Estimated by a model fitted to DFT

Q: What does surrogate HSE06 give for a Sn atom occupying a Hf site paired with an extra, interstitial H atom in monoclinic HfO2 (remark: shallow levels aren't counted)?
A: The transition level for +1/-1 relative to the VBM is 3.9 eV.

Task: estimate the ML-HSE06 result for the Ge_Al-Sn_Al complex in alpha-Al2O3 (space group R-3c) (remark: shallow levels aren't counted).
Answer: 0/-2 level, VBM-referenced 6.16 eV

Task: estimate the ML-estimated HSE06 result for Mn on Ga's site next to Na on Ga's site in wurtzite GaN (remark: shallow levels aren't counted).
Answer: ε(-2/-3) − E_V 2.95 eV

Q: What does ML-HSE06 give for a single Ge atom replacing Si and the N_i defect on neighbouring sites in α-quartz SiO2 (space group P3221) (remark: shallow levels aren't counted)?
A: The energy of the +1/0 transition above the valence band top is 2.61 eV.

Task: estimate the ML-estimated HSE06 result for the Ca_In-V_In pair in bixbyite In2O3 (remark: shallow levels aren't counted).
Answer: transition level above valence band (+2/+1) 0.38 eV

Q: What does estimated HSE06 give for O on Si's site next to Si on N's site in Si2N2O (space group Cmc21) (remark: shallow levels aren't counted)?
A: The thermodynamic charge transition level (+1/0) from the valence band is 1.92 eV.

Task: estimate the ML-HSE06 result for As on Si's site next to Mg on Si's site in 4H-SiC (remark: shallow levels aren't counted).
Answer: thermodynamic charge transition level (+1/0) from the valence band 0.31 eV

Task: estimate the estimated HSE06 result for a chromium atom at an interstitial site beside a Cl_i interstitial in β-Ga2O3 (remark: shallow levels aren't counted).
Answer: +1/0 charge-state transition energy above the VBM 3.42 eV

Q: What does ML-HSE06 give for the Ti_Al substitutional defect and the Sn_Al substitutional defect on neighbouring sites in wurtzite AlN (remark: shallow levels aren't counted)?
A: The transition level above valence band (+2/+1) is 2.94 eV.

Task: estimate the surrogate HSE06 result for vanadium in an interstitial position next to N in an interstitial position in diamond cubic Si (remark: shallow levels aren't counted).
Answer: (+/0) thermodynamic transition level above the valence band edge 0.7 eV

Q: What does estimated HSE06 give for a complex of F on the O site and an extra, interstitial Co atom in monoclinic ZrO2 (remark: shallow levels aren't counted)?
A: The energy of the +2/+1 transition above the valence band top is 3.75 eV.

Task: estimate the estimated HSE06 result for the Na_Hf-V_Zr complex in Hf0.5Zr0.5O2 in hafnia's polar orthorhombic form, with Hf and Zr in alternate (001) planes (remark: shallow levels aren't counted).
Answer: -2/-3 thermodynamic level (from VBM) 1.83 eV

Task: estimate the ML-estimated HSE06 result for magnesium substituting for zinc next to a rhenium atom occupying a zinc site in wurtzite ZnO (remark: shallow levels aren't counted).
Answer: energy of the +2/+1 transition above the valence band top 1.95 eV

Task: estimate the ML-estimated HSE06 result for a Br_N substitution paired with S in place of one N atom in beta-Si3N4 (space group P63/m) (remark: shallow levels aren't counted).
Answer: -1/-3 charge-state transition energy above the VBM 5.47 eV